Surrogate-model predictions

Q: What does estimated r2SCAN+rVV10 give for the Sb(0001)–MnP-structured NiGe(111) interface (remark: this method has passed no lab check, and failed one on pairs that react)?
A: The work of separation W_sep is 0.85 J/m².

Task: estimate the estimated r2SCAN+rVV10 result for Pm-3m SrMg(110) on Pm-3m NbIr3(100).
Answer: work of separation W_sep 3.01 J/m²

Task: estimate the estimated r2SCAN+rVV10 result for a tetragonal NbTe4(100)/cubic K2PtCl6(100) junction (remark: this method failed a lab check: work of separation).
Answer: work of separation W_sep 0.2 J/m²

Q: What does estimated r2SCAN+rVV10 give for Pmmn CrSBr(001) on P63/m Ba4Ta2O9(10-10)?
A: The work of separation W_sep is 0.23 J/m².

Task: estimate the estimated r2SCAN+rVV10 result for the TiAl(101)–fluorite-structured NiSi2(110) interface (remark: this method has passed no lab check, and failed one on pairs that react).
Answer: work of separation W_sep 3.1 J/m²

Task: estimate the estimated r2SCAN+rVV10 result for a delafossite PtCoO2(01-12)/hexagonal Ti(0001) junction.
Answer: work of separation W_sep 5.23 J/m²

Task: estimate the estimated r2SCAN+rVV10 result for a tetragonal Nb5Se4(100)/tetragonal CuInS2(110) junction (remark: this method failed a lab check: work of separation).
Answer: work of separation W_sep 0.37 J/m²

Q: What does estimated r2SCAN+rVV10 give for a tetragonal AgAuF4(100)/tetragonal BaSrTi2O6(110) [perovskite (100)] junction?
A: The work of separation W_sep is 1.12 J/m².

Q: What does estimated r2SCAN+rVV10 give for a L12 ThRh3(111)/hexagonal NbN(10-11) junction?
A: The work of separation W_sep is 3.85 J/m².

Q: What does estimated r2SCAN+rVV10 give for an orthorhombic ZrSi(010)/tetragonal NbPd3(001) junction?
A: The work of separation W_sep is 4.93 J/m².

Task: estimate the estimated r2SCAN+rVV10 result for Cmcm ZrSi2(010) on Fd-3m Bi2Ru2O7(100).
Answer: work of separation W_sep 3.58 J/m²

Q: What does estimated r2SCAN+rVV10 give for P6/mmm MgB2(10-11) on Pnma Ru2Si(010)?
A: The work of separation W_sep is 3.55 J/m².

Task: estimate the estimated r2SCAN+rVV10 result for a L12 CuAu3(100)/bcc Nb(110) junction.
Answer: work of separation W_sep 4.16 J/m²

Q: What does estimated r2SCAN+rVV10 give for P-6m2 MoP(10-11) on P63/mmc Ti2InN(0001)?
A: The work of separation W_sep is 4.7 J/m².

Task: estimate the estimated r2SCAN+rVV10 result for the K(110)–Ti-ended tetragonal perovskite-structured PbTiO3(100) interface (remark: this method failed a lab check: a work of adhesion's change between two substrates).
Answer: work of separation W_sep 1.08 J/m²

Q: What does estimated r2SCAN+rVV10 give for a monoclinic Ni3Sn4(100)/orthorhombic BaPd(010) junction?
A: The work of separation W_sep is 1.64 J/m².